ML estimates for possibly hypothetical materials (not first-principles results):

Crystal & Space group & Theory & Remark & Result \\
\hline
In$_{0.6875}$Al$_{0.25}$Ga$_{0.0625}$As/In$_x$Ga$_{1-x}$Sb (x = 0.1875) on In$_{0.9375}$Al$_{0.0625}$As(001) & - & ML-HSE06 with spin–orbit coupling & this method failed a lab check & electron barrier from the first layer into the second 0.5 eV \\
P6422 TaSi2(0001) on R-3m MgAl2Se4(0001) & - & ML-r²SCAN+rVV10 with HSE06 band edges & this method failed a lab check & electron barrier 0.2 eV \\
a-BTmO$_3$/Ge & - & ML-r²SCAN with hybrid band edges & a learned potential made the glass; this method failed a lab check; 4f levels left out & electron barrier 3.6 eV \\
Sr$_2$Ag$_2$Cd$_2$S$_5$ & No. 12 & ML-r2SCAN & - & bulk modulus 52 GPa \\